Machine-learning estimates, not calculations

Compound & Symmetry & Case & Method & Remark & Result \\
\hline
monoclinic zirconium oxide & P21/c & defect pair of a silicon dopant on a zirconium site and a sodium dopant on a zirconium site & ML-HSE06 hybrid DFT & - & binding energy (positive if they attract) (between neutral defects) 1.9 eV \\
rutile (titania) & - & defect pair of interstitial sodium and a molybdenum dopant on a titanium site & estimated HSE06 hybrid DFT & shallow levels aren't counted & transition level above valence band (+2/+1) 2.79 eV \\
alpha-quartz SiO2 & P3221 & Nb on Si's site next to interstitial Li & ML-HSE06 hybrid DFT & shallow levels aren't counted & transition level above valence band (+2/+1) 3.38 eV \\
polar orthorhombic hafnium dioxide & Pca21 & defect pair of interstitial copper and a silicon dopant on a hafnium site & surrogate HSE06 hybrid DFT & shallow levels aren't counted & transition level above valence band (+3/+2) 0.69 eV \\
β-Ga2O3 & C2/m & Al on Ga's site next to interstitial Cu & estimated HSE06 hybrid DFT & - & binding energy (positive if they attract) (Al_Ga(0) + Cu_i(+2) → Al_Ga–Cu_i(+2)) 0.02 eV \\
wurtzite BeO & P63mc & Si on Be's site next to interstitial Fe & ML-estimated HSE06 hybrid DFT & - & binding energy (positive if they attract) (Si_Be(-2) + Fe_i(-2) → Si_Be–Fe_i(-4)) 1.32 eV \\
InGaZnO4 (indium gallium zinc oxide) & P2/m & defect pair of a vacancy on the gallium sublattice and a boron dopant on an indium site, alloy in an ordered configuration & ML-predicted HSE06 hybrid DFT & shallow levels aren't counted & transition level above valence band (+1/0) 0.64 eV \\
zinc-blende GaSb & F-43m & Ga on Sb's site next to Sc on Ga's site & ML-predicted HSE06 hybrid DFT & shallow levels aren't counted & transition level below conduction band (0/-1) 0.58 eV \\
4H-SiC & P63mc & N on C's site next to Sn on C's site & ML-HSE06 hybrid DFT & - & binding energy (positive if they attract) (N_C(+1) + Sn_C(0) → N_C–Sn_C(+1)) 0.27 eV \\
zircon-type hafnium orthosilicate & - & Co_i migration, 2+ charge state & estimated r2SCAN meta-GGA & - & migration barrier 0.51 eV \\
GaP (gallium(III) phosphide) & - & defect pair of a magnesium dopant on a gallium site and a copper dopant on a gallium site & estimated HSE06 hybrid DFT & - & binding energy (positive if they attract) (Cu_Ga(-1) + Mg_Ga(-1) → Cu_Ga–Mg_Ga(-2)) -0.17 eV \\
rutile germanium oxide & - & Co_i migration, 1+ charge state & ML-HSE06 hybrid DFT & - & migration barrier 0.58 eV \\